Task: estimate the ML-r²SCAN+rVV10 result for a P2_1/m TaSe3(10-1)/Fd-3m Ge(100) junction (remark: this method failed a lab check).
Answer: work per unit area to separate the interface into two free surfaces 0.64 J m⁻²

Task: estimate the ML-r²SCAN+rVV10 result for P6/mmm SrPd5(0001) on Fd-3m ZnAl2S4(110) (remark: this method failed a lab check).
Answer: work per unit area to separate the interface into two free surfaces 1.71 J m⁻²

Task: estimate the ML-r²SCAN+rVV10 result for a Pm-3m LaAlO3(110)/P4mm BaTiO3(100) junction (remark: this method failed a lab check).
Answer: work per unit area to separate the interface into two free surfaces 1.83 J m⁻²

Q: What does ML-r²SCAN+rVV10 give for a Fm-3m TiN(100)/P2_1/c CaTiSiO5(100) junction (remark: this method failed a lab check)?
A: The work per unit area to separate the interface into two free surfaces is 1.07 J m⁻².

Task: estimate the ML-r²SCAN+rVV10 result for P63mc InN(10-10) on Pnma Cs2S(100) (remark: this method failed a lab check).
Answer: work per unit area to separate the interface into two free surfaces 0.71 J m⁻²

Q: What does ML-r²SCAN+rVV10 give for Fd-3m Si(110) on Ia-3 Dy2O3(110) (remark: this method failed a lab check)?
A: The work per unit area to separate the interface into two free surfaces is 2.01 J m⁻².

Task: estimate the ML-r²SCAN+rVV10 result for a Pnma LaGaO3(100)/P4_2/mnm CoF2(100) junction (remark: this method failed a lab check).
Answer: work per unit area to separate the interface into two free surfaces 1.79 J m⁻²

Q: What does ML-r²SCAN+rVV10 give for a Cmcm CrB(111)/P-4m2 Ga2AsP(100) [zincblende (110)] junction, coincidence cell 3 (remark: this method failed a lab check)?
A: The work per unit area to separate the interface into two free surfaces is 1.81 J m⁻².

Task: estimate the ML-r²SCAN+rVV10 result for a Pnma YF3(101)/Pm-3m TiTc(110) junction (remark: this method failed a lab check).
Answer: work per unit area to separate the interface into two free surfaces 1.30 J m⁻²

Task: estimate the ML-r²SCAN+rVV10 result for P-3m1 CaCd2As2(0001) on P4/mmm Ca3BN3(110) (remark: this method failed a lab check).
Answer: work per unit area to separate the interface into two free surfaces 1.00 J m⁻²

Task: estimate the ML-r²SCAN+rVV10 result for a P6_3/mmc Ti3Al(0001)/P-42_1m BaSe3(001) junction (remark: this method failed a lab check).
Answer: work per unit area to separate the interface into two free surfaces 3.43 J m⁻²

Q: What does ML-r²SCAN+rVV10 give for a P4_2/mnm RuO2(100)/Pnma BaSi2O5(100) junction (remark: this method failed a lab check)?
A: The work per unit area to separate the interface into two free surfaces is 0.31 J m⁻².